Neural-network predictions for real and hypothetical materials (not calculations)

| compound | space group | case | theory | remark | result |
|---|---|---|---|---|---|
| ScInB4 | P2/m, No. 10 | (211)-oriented surface | ML-r2SCAN | - | E_vac − E_F 4.08 eV |
| boron carbide | Cm, No. 8 | interstitial Pd (Pd_i) | an ML model of the study of a defect (r2SCAN, against HSE06's band edges) | further charges may be stable | defect formation energy (DFE) with E_F at the center of the band gap, under defect-favoring growth conditions 6.19 eV |
| La3IrO7 | P2_1/m, No. 11 | - | ML-HSE06 | - | ε_∞ 5.09 |
| SnGeBrF3 | P2_13, No. 198 | - | ML-r2SCAN | - | r2SCAN high-frequency relative permittivity 3.67 |